Rough figures, taken from calculations and perturbed at random.

In the case of a Zr_Ga-S_O pair in β-gallium oxide, the binding energy of the complex (energy released on pairing) for Fermi level in the middle of the gap from approximate HSE06 is -0.19 eV.
The barrier to migration in the [0 0 1] direction that approximate r²SCAN assigns to indium interstitial migration in zircon-type ZrSiO4 (q = +3) is 0.39 eV.
Here the double acceptor level (-1/-2) above Ev for a V_Al-Ge_Al pair in alpha-alumina (R-3c) (remark: Ge_Al–v_Al can rearrange into a lower defect) is given by approximate r²SCAN as 1.19 eV.
Note on C migration by the vacancy mechanism in SiO2 (P3221, α-quartz, on O's site, paired with a vacancy of O, charge -2) (remark: The r2SCAN search in the smaller supercell gave a path whose top lies 0.4 eV above this path's highest saddle in that same cell; In r2SCAN a form with the empty site further from the guest, or the host further rearranged, lies up to 0.8 eV below the lowest compact form; The r2SCAN search in 72 sites also met a path whose top is at only about 4.2 eV; The lowest form's or the saddle's largest moves, in the smaller cell and then in HSE06, add up to over 0.8 Å, so HSE06's value is less sure): energy of the highest-lying transition state in which the impurity atom moves with approximate r²SCAN is 4.28 eV.
Approximate HSE06 puts the triple donor level (+3/+2) above Ev for W on Hf's site next to a vacancy of O in monoclinic HfO2 (P21/c) at about 2.8 eV.
Approximate r2SCAN+rVV10 with HSE06 band edges predicts the conduction band offset of Bi2Se3 with respect to DyCl3 for a Bi2Se3(0001)/DyCl3(001) junction (remark: 4f levels left out) to be -1.8 eV.
The entry for a bilayer with GaGeTe on top of PtSeS records the approximate r2SCAN+rVV10 with HSE06 band edges conduction band offset of GaGeTe with respect to PtSeS as about 0.4 eV.
Result for Al substituting for Ga or In at the In0.5Ga0.5P/GaAs(001) interface (areal density 1.56 × 10¹⁴ cm⁻²), approximate r²SCAN level, segregation energy E_seg from the In0.5Ga0.5P interior: about 0.1 eV.
Applied to Bi2Te3 on Sb2Te2Se (remark: this method failed a lab check: barrier for holes), approximate r2SCAN+rVV10 with HSE06 band edges gives the valence band offset of Sb2Te2Se with respect to Bi2Te3 as 0.32 eV.
In approximate r2SCAN+rVV10 with HSE06 band edges, the valence band offset of Sc2S3 with respect to GeO2 associated with Fddd Sc2S3(001) on P42/mnm GeO2(100) is about 3.04 eV.
Note on Rh Σ5(210) GB + B_i (site 1) + P_Rh (loose site): segregation energy per defect with approximate r2SCAN (VASP, on a learned potential's structure, cutoff ev: 450, mesh ang: 32, semicore: True) is about -1.79 eV.
Within approximate r²SCAN, the activation energy for diffusion for Ni migration by the vacancy mechanism in Cu (Fm-3m, fcc, on Cu's site, paired with a vacancy of Cu) comes to about 2.19 eV.
In the approximate HSE06 description of a Zr_Al-F_O pair in α-alumina, the binding energy of the complex (energy released on pairing) for neutral defects is about 1.78 eV.
Approximate r2SCAN+rVV10 with HSE06 band edges conduction band offset of HfO2 with respect to HfS2 for a cubic HfO2(111)/HfS2(0001) junction: about 3.97 eV.
Density functional theory with approximate r2SCAN+rVV10 puts the work of separation W_sep for a film of Ga(001) on La2TiO5(001) (remark: this method failed a lab check: work of separation) at about 0.34 J m-2.
Turning to vanadium interstitial migration in zinc-blende gallium phosphide (q = +2, unpaired electrons: 3), the approximate r²SCAN E_mig for 3D diffusion amounts to about 2.00 eV.
